Task: estimate the ML-HSE06 + SOC result for the GaAs₁₋ₓSbₓ (x = 0.625)/MgS₁₋ₓSeₓ (x = 0.6875) heterojunction, strained to InP (001) (remark: this method failed a lab check).
Answer: electron barrier from the first layer into the second 0.5 eV

Task: estimate the ML-r²SCAN result for CaCu2O3 [Cmc21].
Answer: electronic permittivity by r2SCAN 5.5

Q: What does ML-r²SCAN give for Ti2WSi6 [C222]?
A: The shear modulus is 154 GPa.

Task: estimate the ML-r²SCAN result for Sc₄Mg₂AsS [#48].
Answer: energy of formation -0.9 eV per atom

Task: estimate the ML-RPBE result for the (110) facet of Zn₂P₂S₇ [#5].
Answer: adsorption energy of H by RPBE 1.0 eV

Q: What does ML-r²SCAN give for Hf₃Ta₂₁Ge₁₆Rh₈C₈ [#12]?
A: The estimated band gap is 0.0 eV.

Task: estimate the ML-r²SCAN, quasi-harmonic to first order result for Ga₂BSb₃O₁₂ [#18].
Answer: mean linear thermal expansion at 300 K by r2SCAN 4 10⁻⁶/K

Task: estimate the ML-r²SCAN on a learned potential's paths result for oxygen vacancy (V_{O}) diffusion in rock-salt cupric oxide (ion charge: -2, path: the easiest).
Answer: migration barrier 1.4 eV